Machine-learning estimates, not calculations

formula	functional	remark	work of separation [J m⁻²]
Cmcm ScGe(001) on P42/nmc HfO2(001)	ML-estimated r2SCAN+rVV10	this method failed a lab check: work of separation	1.6
MgGeP2(101) (I-42d)/MgH2(101) (P4_2/mnm) interface	ML-estimated r2SCAN+rVV10	-	1
ZrAl3(101) (I4/mmm)/ZrGe2(021) (Cmcm) interface	ML-estimated r2SCAN+rVV10	-	2.7
NaF(100) (Fm-3m)/LuNiSb(100) (F-43m) interface	ML-estimated r2SCAN+rVV10	-	0.5
Nb5Ge3(110) (I4/mcm)/Sr3P2O8(01-12) (R-3m) interface	ML-estimated r2SCAN+rVV10	this method failed a lab check: work of separation	1.6
P-4m2 InGaAs2(100) [zincblende (110)] on Fm-3m Cs2PtCl6(110)	ML-estimated r2SCAN+rVV10	-	0.2
Pd7Se4(110) (P2_12_12)/HgIn(10-14) (R-3m) interface	ML-estimated r2SCAN+rVV10	-	2
P4/n SrBr2(100) on C2/c SrGeO3(11-1)	ML-estimated r2SCAN+rVV10	-	1